Estimates for ideal, clean interfaces

Calculations on Sr(001) on MgF2(101) (rutile structure) with ML-estimated r²SCAN+rVV10 (remark: this method failed a lab check: a work of adhesion's change between two substrates) yield a work of separation of 0.5 J/m².
With ML-estimated r²SCAN+rVV10, we obtain for Ni$_2$In$_3$(0001)/Au(111) a work of separation of 2.2 J/m².
Calculations on YZn(110)/CoGa(110) with ML-estimated r²SCAN+rVV10 yield a work of separation of 2.9 J/m².
Calculations on WC(10$\bar{1}$0)/BaSe$_3$(101) with ML-estimated r²SCAN+rVV10 (remark: this method failed a lab check: work of separation) yield a work of separation of 0.9 J/m².